Surrogate-model predictions

Task: estimate the ML-estimated r²SCAN+rVV10 result for an Au(100)/BaTe₃(101) junction (remark: this method failed a lab check: work of separation).
Answer: W_sep 1.14 J/m2

Q: What does ML-estimated r²SCAN+rVV10 give for a Ti₃Al(0001)/SrMg₂N₂(0001) junction (remark: this method failed a lab check: work of separation)?
A: The W_sep is 2 J/m2.

Task: estimate the ML-estimated r²SCAN+rVV10 result for a Dy(0001)/GdAlO₃(110) junction (remark: this method failed a lab check: work of separation).
Answer: W_sep 1.99 J/m2

Task: estimate the ML-estimated r²SCAN+rVV10 result for P6222 TaGe2(10-11) on R-3m Pt2Te3(0001).
Answer: W_sep 0.9 J/m2

Q: What does ML-estimated r²SCAN+rVV10 give for a ZrNi₃(0001)/Na₂S(110) junction (remark: this method failed a lab check: work of separation)?
A: The W_sep is 1.31 J/m2.

Q: What does ML-estimated r²SCAN+rVV10 give for a Pt(100)/HfSi(001) junction?
A: The W_sep is 4.92 J/m2.

Task: estimate the ML-estimated r²SCAN+rVV10 result for a Ni₃Se₂(101̄1)/SiSe₂(110) junction (remark: this method failed a lab check: work of separation).
Answer: W_sep 0.53 J/m2

Task: estimate the ML-estimated r²SCAN+rVV10 result for Pm-3m YPt3(100) on F-43m GaAs(110) (remark: this method failed a lab check: work of separation).
Answer: W_sep 3 J/m2